Ge1 O6 Pb2 Zr1 (R3m, #160)
functional: ML-DFT-HSE06
predicted band gap: 3.86 eV

V5GaSe8 (F-43m)
functional: ML-DFT-r2SCAN
remark: without LO-TO splitting
top optical phonon: 301 cm-1

Ce(001)–fluorite-type ThO$_{2}$(111) interface
functional: ML-r2SCAN+rVV10 with HSE06 band edges
electron barrier: 1.37 eV

amorphous Si69Zr27Fe4 oxide
functional: ML-r2SCAN+rVV10
remark: a learned potential made the glass
formation energy: -3.10 eV/atom

Ba3 Ce2 Cu3 Gd1 Si3(010) (Pmmn, #59)
functional: ML-DFT-r2SCAN
surface energy: 0.45 J/m2

F-43m ZnTe(110) on I-42d ZnGeAs2(110)
functional: ML-r2SCAN+rVV10 with HSE06 band edges
valence offset (film less substrate): -0.35 eV

Y11Ni4In9 (Cmmm), (010) surface
functional: ML-DFT-r2SCAN
surface energy: 1.18 J/m2

In3 K2 S8 Sc1 Tl2 (P2/c, #13)
functional: ML-r2SCAN+rVV10
mean lattice thermal conductivity with one isotope of each element at 300 K by the Boltzmann equation in r2SCAN: 1.00 W/(m K)

Ti3Ta22Hg5 (P4), (001) surface
functional: ML-DFT-r2SCAN
surface energy: 0.89 J/m2

amorphous Al$_{2}$O$_{3}$ with a PtY metal gate
functional: ML-DFT-r2SCAN
remark: a learned potential made the glass; this method failed a lab check
effective work function: 3.52 eV

Fm-3m CaTe(100) on C2/c NdNbO4(010)
functional: ML-r2SCAN+rVV10 with HSE06 band edges
remark: 4f levels left out
valence offset (film less substrate): 3.76 eV

Al4 Ni9 Si12 (F$\bar{4}$3m, #216), neutral Ni vacancy defect (Vac$_{\mathrm{Ni}}$), Ni-rich
functional: ML-DFT-r2SCAN
defect formation energy: 0.98 eV

O13 Sc2 Sr2 V4 (Cc, #9), O vacancy migration, ion charge: -2, path: the easiest
functional: ML-r2SCAN on a learned potential's paths
migration barrier: 0.50 eV

MnRe2W24N51 (C2)
functional: ML-DFT-r2SCAN
energy of formation: -0.28 eV/atom

Al4 Ge5 Pt4 (I4/m, #87)
functional: ML-DFT-r2SCAN
shear modulus: 31.2 GPa

IrGe (Cmcm)
functional: ML-DFT-HSE06
predicted band gap: 0.00 eV